Estimates, from a fitted model

Columns: ML-estimated energy gap [electronvolts]; ML-estimated Debye temperature [kelvin]; ML-estimated formation enthalpy [eV per atom]; ML-estimated Young's modulus [GPa]
Ag0.232K0.696Na2.07YCl6 (R-3), 5.2 217 -2.26 24
In0.11Ga0.89N, 2.9 583 -0.63 250
Zr0.95Sn0.05Br3, 1.0 150 -1.61 23
CaNaP, 1.9 409 -1.01 73
Cd0.04Zn0.96Se, 2.6 271 -0.85 73
VBi2NiO6, 1.9 312 -1.67 110
ScLaSe3, 1.3 257 -2.10 80
InLuBa2Te5, 1.4 167 -1.44 43